monoclinic Mg₂VCl₆ in C2/m was studied in ML-r2SCAN+U+rVV10, where its predicted electronic band gap equals 3.50 eV.